Machine-learned estimates follow: all values approximate what the named method would give, and none is a calculation or measurement. Some random noise has been added.

In estimated r2SCAN, the work of separation (relaxed, with the impurity staying on whichever surface gives the lower energy) associated with the Mo(110)-on-Sr-terminated SrHfO$_3$(010) (orthorhombic perovskite structure) interface carrying zirconium at an areal density of 3.0 nm^-2 (remark: not checked against measurements) is about 1.22 J/m^2.
If estimated HSE06 is used for a single zinc interstitial bound to the dopant-decorated vacancy SiV in Ge, the resulting interstitial detachment energy (cost of moving the added interstitial far from the cluster, all species neutral) is about 5.08 eV.
In the case of one beryllium atom in place of a host Ge atom at the junction of V$_3$Si and Ge(110) (remark: an idealized interface), the interfacial segregation energy (energy at the preferred interface site, taking the semiconductor interior as zero) from estimated r2SCAN is about -1.1 eV.
At the estimated r2SCAN level, the interfacial segregation energy (energy at the preferred interface site, taking the semiconductor interior as zero) for the Pt$_2$Ga$_3$/Si(111) heterointerface hosting sulfur substituting for Si (remark: an idealized interface) is -1.35 eV.
